Surrogate-model predictions

Calculations on rock-salt PaN(100)/monoclinic LaVO4(010) with ML-predicted r2SCAN+rVV10 (remark: this method failed a lab check: work of separation) yield a work of separation of 2.27 J/m².
With ML-predicted r2SCAN+rVV10, we obtain for I4/mmm NbPd3(101) on Cmcm TaB(111) a work of separation of 4.82 J/m².